# Estimates from a network trained on simulations for materials that may not exist

Formula & Space group & System & Functional & Result \\
\hline
Ta14NbRu & Cmmm & (0 0 1) surface plane & ML-BEEF-vdW, on RPBE's structures & E_ads(Cl) from BEEF-vdW -2.3 eV \\
AlGeZn & Pnma & (0 0 1) surface plane & ML-RPBE & energy of nitrogen adsorption with the revised Perdew–Burke–Ernzerhof (RPBE) functional -0.1 eV \\
MgV2Te2O10 & P-1 & (-2 1 2) surface plane & an ML model of the study of adsorption in HSE06+D4 (starting from r2SCAN's structures) & energy of adsorption of CO from the D4-corrected HSE06 hybrid functional -0.4 eV \\
Pt3Ge4Si2 & P-62m & (11-21) surface & an ML model of the study of adsorption in HSE06 (starting from r2SCAN's structures) & ΔE_H* (HSE06) -0.5 eV \\
Zr2RuC3 & P-3m1 & (10-12) surface plane & an ML model of the study of adsorption in HSE06 (starting from r2SCAN's structures) & ΔE_H* (HSE06) -0.7 eV \\
Ga8Zn & I4/mmm & (1 1 0) surface plane & ML-r2SCAN & r²SCAN adsorption energy of O 0.0 eV \\
SrCu3 & P4/mmm & (001) surface & ML-r2SCAN & H2O adsorption energy (r2SCAN) -0.8 eV \\
BaLaCuS3 & Cmcm & (1 3 0) surface plane & an ML model of the study of adsorption in HSE06 (starting from r2SCAN's structures) & energy of adsorption of CO from the Heyd–Scuseria–Ernzerhof (HSE06) functional -0.4 eV \\